Neural-network predictions for known or invented materials.

ML-r2SCAN+U run on CaPt3P2F2 [C2/m] finished: isochoric specific heat at 298 K = 0.246 J/(g K)
ML-r2SCAN run on CsAlS2O8 [P-3, No. 147] finished: isochoric specific heat at 298 K = 0.540 J/(g K)
ML-r2SCAN+rVV10 run on CdSe [R3m, No. 160] finished: isochoric specific heat at 298 K = 0.253 J/(g K)
ML-r2SCAN run on Sn9InLa2 [P4/mmm, No. 123] finished: isochoric specific heat at 298 K = 0.201 J/(g K)
ML-r2SCAN+U run on CrMg2SbO6 [R3, No. 146] finished: isochoric specific heat at 298 K = 0.564 J/(g K)
ML-r2SCAN+rVV10 run on SrSc2TiS6 [P212121] finished: isochoric specific heat at 298 K = 0.537 J/(g K)
ML-r2SCAN+rVV10 run on CrGaZnTeSe3 [P1, No. 1] finished: isochoric specific heat at 298 K = 0.299 J/(g K)
ML-r2SCAN run on ordered BeZn0.875Hg0.125Te2 [P312, No. 149] finished: isochoric specific heat at 298 K = 0.259 J/(g K)